Surrogate-model predictions

We ran estimated r2SCAN+rVV10 on a cubic TiW (100) [bcc (100)]/monoclinic LuNbO4 (110) junction (remark: this method failed a lab check: work of separation) and found that its work of separation per unit area is 1.77 J/m2. We ran estimated r2SCAN+rVV10 on Pm-3m SrTl(110) on Pm-3m UO3(100) (remark: this method failed a lab check: work of separation) and found that its work of separation per unit area is 1.83 J/m2. We ran estimated r2SCAN+rVV10 on P6/mmm ThNi2(10-11) on P4/mmm K2PtCl4(111) (remark: this method failed a lab check: work of separation) and found that its work of separation per unit area is 1.82 J/m2. We ran estimated r2SCAN+rVV10 on Pm-3m Ti3AlN(100) on Pm-3m Fe4N(100) and found that its work of separation per unit area is 4.18 J/m2. We ran estimated r2SCAN+rVV10 on a hexagonal Sr (10-11)/orthorhombic CuTe (001) junction and found that its work of separation per unit area is 1.58 J/m2. When Fm-3m BaO(100) on P21/m HfSe3(101) is calculated with estimated r2SCAN+rVV10, the work of separation per unit area is 0.4 J/m2. When a hexagonal Ti2GaC (0001)/hexagonal Ti (10-11) junction is calculated with estimated r2SCAN+rVV10, the work of separation per unit area is 4.37 J/m2. We ran estimated r2SCAN+rVV10 on a rock-salt LaBi (100)/CaFe2O4-type SrY2O4 (001) junction (remark: this method failed a lab check: work of separation) and found that its work of separation per unit area is 1.01 J/m2. We ran estimated r2SCAN+rVV10 on a hexagonal WC (11-20)/tetragonal ThOTe (001) junction (remark: this method failed a lab check: work of separation) and found that its work of separation per unit area is 0.98 J/m2. We ran estimated r2SCAN+rVV10 on Rh(111) on Ti2N(111) (anti-rutile structure) (remark: this method has passed no lab check, and failed one on pairs that react) and found that its interface separation energy is 4.47 J/m2. When a cubic SnF3 (100)/loellingite FeAs2 (101) junction is calculated with estimated r2SCAN+rVV10, the work of separation per unit area is 0.54 J/m2. When a hexagonal Pt2B (0001)/orthorhombic CaNb2O4 (010) junction is calculated with estimated r2SCAN+rVV10 (remark: this method failed a lab check: work of separation), the work of separation per unit area is 1.77 J/m2.